ML-r²SCAN+rVV10 gives a Pmn2$_{1}$ AgCd$_{2}$GaS$_{4}$(100)/Fm$\bar{3}$m HfN(100) stack (remark: this method failed a lab check) a work of separation of 1.6 J/m².
ML-r²SCAN+rVV10 predicts that a Fm$\bar{3}$m Cu(111)/Cmce Ba$_{5}$Sb$_{4}$(201) stack (remark: this method failed a lab check) has a work of separation of 1.4 J/m².
ML-r²SCAN+rVV10 gives a P6$_{3}$/mmc Ta$_{3}$AlC$_{2}$(0001)/C2/c V$_{2}$Se$_{9}$(110) stack (remark: this method failed a lab check) a work of separation of 3.4 J/m².
ML-r²SCAN+rVV10 gives a P$\bar{3}$m1 ZrTe$_{2}$(0001)/P$\bar{3}$m1 HfS$_{2}$(0001) stack (remark: this method failed a lab check) a work of separation of 0.3 J/m².